About these data: all values are estimated by a machine-learned model of the named method and are neither calculated nor measured. Some random noise has been added.

Result for a Si_P-Co_i pair in zinc-blende InP, ML-estimated HSE06 hybrid DFT level, binding energy of the complex (neutral pair from neutral constituents, energy cost of separating the pair): 1.8 eV.
With the ML-estimated HSE06 hybrid DFT functional, the E_b (neutral pair from neutral constituents, energy cost of separating the pair) for interstitial Na next to interstitial Pd in anatase TiO2 (I41/amd) works out to about 0.5 eV.
In the ML-estimated HSE06 hybrid DFT description of a complex of substitutional Sc on the Zn site and substitutional F on the O site in InGaZnO4 (P2/m, alloy with ordered site occupancy), the binding energy (positive if they attract) (between neutral defects) is 0.4 eV.
ML-estimated HSE06 hybrid DFT | a vacancy–Ru defect pair (V_O–Ru_i) in rutile (titanium dioxide) | binding energy (positive if they attract) (between neutral defects) | 0.6 eV
The short answer is that the ML-estimated HSE06 hybrid DFT pairing energy (positive if bound) for neutral defects for substitutional Li neighboring substitutional vanadium in diamond (C) is 7.64 eV.
Q: What is the ML-estimated HSE06 hybrid DFT binding energy for neutral defects (positive means attraction) for the H-Br pair (H$_{i}$–Br$_{Te}$) in cadmium telluride (CdTe)? A: about 0.9 eV.
ML-estimated HSE06 hybrid DFT predicts the binding energy (positive if they attract) (between neutral defects) for a Si–F defect pair (Si$_\text{As}$–F$_\text{i}$) in aluminum arsenide (AlAs) to be 1.4 eV.
If you need the association energy (energy released on pairing) for neutral pair from neutral constituents for Li_{i}-Mn_{i} in monoclinic gallium oxide, ML-estimated HSE06 hybrid DFT gives 0.8 eV.
For Ge on Al's site next to interstitial Mo in α-Al2O3 (R-3c), ML-estimated HSE06 hybrid DFT gives the pairing energy (> 0 is attractive) for neutral defects as 1.35 eV.
For the complex binding energy (positive = bound) for neutral pair from neutral constituents for a Sb-on-O substitution paired with a Sn-on-La substitution in A-La2O3, the ML-estimated HSE06 hybrid DFT value is about 4.03 eV.
With ML-estimated HSE06 hybrid DFT, the binding energy (positive if they attract) (between neutral defects) for a boron–gold defect pair (B(i)–Au(i)) in rutile GeO2 (P42/mnm, no. 136) is 1.2 eV.
